Estimates, from a fitted model

# ML-estimated thermal conductivity [W/(m K)]; ML-estimated H_V [GPa]; ML-estimated compression modulus [GPa]; ML-estimated highest optical mode frequency [cm^-1]; ML-estimated formation enthalpy [eV/atom]
Cu₀.₇₅Ag₀.₂InS₀.₂Te₁.₈, 1.27 1.8 44.1 267 -0.34
BaAl₂GeS₆, 1.01 4.7 38.4 508 -1.37
Ba₃Sb₂, 0.95 1.4 29.4 132 -1.19
Tb₄CdCu, 5.4 2.3 52 151 -0.25
SrMg(SiO₃)₂, 4.24 7.6 104 1084 -3.33
Gd₂Al₂FeAg₂Se₈, 0.77 2.3 53 334 -1.14
TlPS₂, 1.13 0.55 18.5 511 -0.33
RbAgSe, 0.88 0.57 28.1 151 -0.79
Gd₅Bi₁₁O₂₄, 1.25 4.0 75 633 -2.05
Si₀.₀₈Ge₀.₉₂O₂, 9.2 9 64 1010 -2.04
Ni₂P₂Zr, 20.2 7.1 174 452 -0.97
Zn₃(PSe₄)₂, 1.67 2.8 36.9 463 -0.46
Na₆Sr₁₁Ca₂Sn₃Se₂₂, 0.76 2.1 36.6 242 -1.70
CsAg₈GeSbS₈, 0.191 1.2 34.0 390 -0.34
NaLuW2O8, 2.85 4.8 117 924 -2.66
Al₀.₁₅₁₃Ga₀.₇₃₈₇B₂, 51 14 150 1017 -0.01
KEuNi, 8.4 0.76 14.3 197 -0.07
YbGeTe₃, 0.93 1.8 33.3 240 -0.78
BiN, 9.3 3.2 76 331 0.37
Cu₃BiAs₄, 11.3 3.6 70 239 -0.05
In₀.₆₉₅₃Al₀.₂₃₁₈Te, 0.76 1.2 26.0 270 -0.43
TlBi₃Se₃I₄, 0.423 0.67 21.0 179 -0.39
SrAg₂SnSe₄, 0.494 1.3 36.7 236 -0.78
ErSiSn₃Br₅O₇, 1.38 3.1 31.5 1026 -1.99